None of the values below was calculated or measured; each is a machine-learned estimate of what the named method would yield. Some random noise has been added.

When Co(0001) on baddeleyite-type ZrO2(001) with B at 2.5 atoms per nm² trapped beneath the film (remark: this method failed a lab check: a work of adhesion's change between two substrates) is treated with ML-r2SCAN+rVV10, the work of adhesion (energy per area to part the interface into relaxed surfaces, leaving the impurity where the energy is lower) is about 1.70 J/m2.
The short answer is that the ML-r2SCAN work of separation (relaxed separated slabs minus the joined interface, per unit area, with the impurity on its preferred side) for Au(001) on Ru-ended caesium chloride-type RuSi(111) with Mn at 4.3 atoms per nm² where the two meet (remark: not checked against measurements) is about 2.49 J/m2.
Based on ML-HSE06, the pair binding energy (neutral charge states, negative if unbound) for substitutional F on the O site adjacent to the Cl interstitial in SnO2 (P42/mnm) is estimated at 1.21 eV.
In this work, the relaxed work of adhesion for the Ag(111)/α-cristobalite-type SiO2(111) stack with Cr at an areal density of 11.4 nm^-2 between the layers (remark: not checked against measurements) at the ML-r2SCAN level is 1.63 J/m2.
The interfacial segregation energy (energy at the preferred interface site, taking the semiconductor interior as zero) for the Ru interstitial at the Sb/Si(001) interface (remark: an idealized interface), according to ML-r2SCAN, is -1.1 eV.
For the Ag(111)/pseudobrookite-type Ta3N5(110) stack with Ti at 0.56 monolayer coverage between the layers (remark: not checked against measurements), the relaxed separation work (lower of the values for leaving the impurity on the film or on the substrate) expected from ML-r2SCAN is about 1.8 J/m2.
Within the ML-r2SCAN approximation, the segregation energy (minimum dopant energy over interface sites minus its energy within the semiconductor) for one Be atom in place of a host Ge atom sitting between the YSn3 film and the Ge(001) surface (remark: an idealized interface) takes the value -0.9 eV.
ML-HSE06 | the nearest-neighbour configuration of an adsorbed Na atom and Se at a site normally held by S in monolayer WS2 | pair dissociation energy (energy needed to split the neutral pair into isolated neutral defects) | 0.4 eV
For a vacancy with one P and one Al on neighbouring lattice sites in Si (Fd-3m), the total complex binding energy (summed formation energies of the neutral constituents minus that of the neutral cluster) at the ML-HSE06 level of theory is 3.40 eV.
The ML-HSE06 data give the pairing energy (isolated neutral defects minus neutral pair, positive if bound) for a defect pair in ZnS (F-43m) with one C atom in place of a host S atom next to a single Sb atom replacing S as 1.2 eV.
